# Output of a DFT surrogate for possibly hypothetical materials

We ran ML-r2SCAN on Hf3AuSn2 (space group P4/mmm) and found that its imaginary dielectric function ε2 (interband only) at 1 eV is 28.7.
We ran ML-r2SCAN on NbNiIrB₂ (space group I4̄m2, tetragonal) and found that its imaginary dielectric function ε2 (interband only) at 1 eV is 40.9.
When ordered Ba₀.₅Sr₀.₅Al₂ (space group F4̄3m, cubic) is calculated with ML-r2SCAN, the imaginary dielectric function ε2 (interband only) at 1 eV is 36.1.
When TiRh₅Ga₂ (space group Immm, orthorhombic) is calculated with ML-r2SCAN, the imaginary dielectric function ε2 (interband only) at 1 eV is 44.7.
We ran ML-r2SCAN on Y₂Mg₃Sn₃ (space group Pmmm, orthorhombic) and found that its imaginary dielectric function ε2 (interband only) at 1 eV is 25.0.
When SrCuAu (space group P6₃/mmc, hexagonal) is calculated with ML-r2SCAN, the imaginary dielectric function ε2 (interband only) at 1 eV is 8.9.
We ran ML-r2SCAN on WIrCu (space group Amm2) and found that its imaginary dielectric function ε2 (interband only) at 1 eV is 34.7.
We ran ML-r2SCAN on Sc₄Ta₂OsIn (space group R3̄m, rhombohedral) and found that its imaginary dielectric function ε2 (interband only) at 1 eV is 38.8.
When InPb3 (space group P21/m) is calculated with ML-r2SCAN, the imaginary dielectric function ε2 (interband only) at 1 eV is 65.
When Sr₂Ca₁₆AgPt₇N (space group P2₁/m, monoclinic) is calculated with ML-r2SCAN, the imaginary dielectric function ε2 (interband only) at 1 eV is 27.6.
We ran ML-r2SCAN+rVV10 on ZrSbSe (space group Pnc2, orthorhombic) and found that its imaginary dielectric function ε2 (interband only) at 1 eV is 15.9.
We ran ML-r2SCAN on CaPd₅B₂ (space group Immm, orthorhombic) and found that its imaginary dielectric function ε2 (interband only) at 1 eV is 28.1.
When YNAg₂ (space group P4/mmm, tetragonal) is calculated with ML-r2SCAN, the imaginary dielectric function ε2 (interband only) at 1 eV is 9.7.
We ran ML-r2SCAN on Zr₃Pd₂Sn₃ (space group C2/m, monoclinic) and found that its imaginary dielectric function ε2 (interband only) at 1 eV is 34.1.
When TbAuSn (space group P63mc) is calculated with ML-r2SCAN, the imaginary dielectric function ε2 (interband only) at 1 eV is 10.9.
We ran ML-r2SCAN on Er₂Cu₁₂As₇ (space group P6̄, hexagonal) and found that its imaginary dielectric function ε2 (interband only) at 1 eV is 24.4.